Predictions of a model fitted to DFT

When Re₄C₂Br₅ (space group Immm) is calculated with ML-r2SCAN+rVV10, the energy of formation is -0.28 eV per atom.
We ran ML-r2SCAN meta-GGA on the Rb₆Sr₄V₂Ni₂O₉ (100) surface (space group P2₁/c) and found that its ionization potential is 1.52 eV.
We ran ML-r2SCAN+rVV10 with HSE06 band edges on Fm-3m Al(100) on Pm-3m BaSnO3(110), fit 3 (remark: this method failed a lab check) and found that its electron barrier is -0.67 eV.
We ran ML-HSE06 with spin–orbit coupling on In0.625Ga0.375As0.5625Sb0.4375/InAs0.875P0.125 on AlSb(001) (remark: this method failed a lab check) and found that its hole barrier from the first layer into the second is 0.32 eV.
When the InP/In₀.₀₆₂₅Al₀.₁₈₇₅Ga₀.₇₅As₀.₃₇₅P₀.₀₆₂₅Sb₀.₅₆₂₅ interface grown on InP(001) is calculated with ML-HSE06 with spin–orbit coupling (remark: this method failed a lab check), the hole barrier from the first layer into the second is -0.81 eV.
We ran ML-HSE06 with spin–orbit coupling on the In₀.₃₁₂₅Ga₀.₆₈₇₅As₀.₅₆₂₅P₀.₄₃₇₅/AlAs interface grown on GaAs(110) (remark: this method failed a lab check) and found that its electron barrier from the first layer into the second is 0.11 eV.
When Zr₆FeSn₂ (space group P6̄2m) is calculated with ML-r2SCAN meta-GGA, the plasma frequency is 2.91 eV.
We ran ML-r2SCAN+rVV10 with HSE06 band edges on the AlB2-type ThNi₂ (101̄1)/orthorhombic perovskite NaMgF₃ (010) interface (remark: this method failed a lab check) and found that its electron barrier is 2.52 eV.